Neural-network predictions (not simulated directly).

Q: What does ML-r2SCAN meta-GGA give for Ru<sub>2</sub>MnGe<sub>7</sub> (space group I4/mmm, no. 139)?
A: The volume is 16.5 Å³ per atom.

Task: estimate the ML-r2SCAN+rVV10 result for BaSnP<sub>2</sub>Se<sub>8</sub> (space group P-3, no. 147).
Answer: largest phonon frequency in the Brillouin zone 476 1/cm

Task: estimate the ML-r2SCAN+rVV10 result for WPt3 (space group P63/mmc).
Answer: E<sub>coh</sub> 6.75 eV atom⁻¹

Task: estimate the ML-r2SCAN+rVV10 and r2SCAN result for Sr<sub>2</sub>YGaS<sub>5</sub> (space group Cmc2<sub>1</sub>, no. 36).
Answer: elastic constant C<sub>11</sub> 117 GPa

Task: estimate the ML-r2SCAN meta-GGA result for Sr2Ti4Ag3Pt3 (space group P4/nmm).
Answer: position of the lowest plasmon resonance 11.2 eV

Task: estimate the ML-r2SCAN meta-GGA result for Cr<sub>2</sub>Pd<sub>5</sub>Au (space group I4/mmm, no. 139).
Answer: −ε<sub>1</sub>/ε<sub>2</sub> at 633 nm 0.32

Task: estimate the ML-r2SCAN meta-GGA result for Mg<sub>6</sub>PdAg<sub>3</sub> (space group P2<sub>1</sub>/m, no. 11).
Answer: real dielectric function ε<sub>1</sub>(633 nm) -16.4

Task: estimate the ML-r2SCAN+rVV10 result for La6P2NS3 (space group C2/m).
Answer: visible transmittance T<sub>vis</sub> at a film thickness of 10 nm 79.0 %

Task: estimate the ML-r2SCAN meta-GGA result for La3O4(NO3) (space group Cmmm).
Answer: lattice vibrational free energy at 200 K 53.3 meV atom⁻¹

Q: What does ML-r2SCAN shifted to the HSE06 gap+SOC give for Cu<sub>2</sub>ReCl<sub>6</sub> (space group C2/c, no. 15)?
A: The refractive index at 589 nm is 2.50.

Q: What does ML-r2SCAN+U give for Y<sub>2</sub>Cr<sub>2</sub>O<sub>7</sub> (space group I4<sub>1</sub>/a, no. 88)?
A: The elastic constant C<sub>13</sub> is 136 GPa.

Task: estimate the ML-r2SCAN meta-GGA result for CdPd8W2Au (space group P-4m2).
Answer: wavelength at the reflectance minimum 526 nm

Task: estimate the ML-r2SCAN meta-GGA result for La8IrCu2 (space group C2/m).
Answer: E<sub>coh</sub> with spin-orbit coupling 4.32 eV atom⁻¹

Task: estimate the ML-r2SCAN+rVV10 shifted to the HSE06 gap result for C<sub>14</sub>H<sub>14</sub>Br<sub>2</sub>O<sub>2</sub>Sn (space group P-1, no. 2).
Answer: Abbe number V<sub>d</sub> 22.5

Task: estimate the ML-r2SCAN meta-GGA result for AlPd<sub>9</sub>Ag<sub>2</sub> (space group P4/mmm, no. 123).
Answer: maximum plasma frequency 5.14 eV

Q: What does ML-r2SCAN+U give for ZnCoSi<sub>2</sub>O<sub>6</sub> (space group C2/c, no. 15)?
A: The minimum phonon thermal conductivity is 1.61 W m-1 K-1.